{"formula": "TiCrSbO6", "sg": "P4_2nm, #102", "case": "T = 300 K", "xc": "ML-r2SCAN+U", "tunnelling contribution as a percentage of thermal conductivity": 2.0}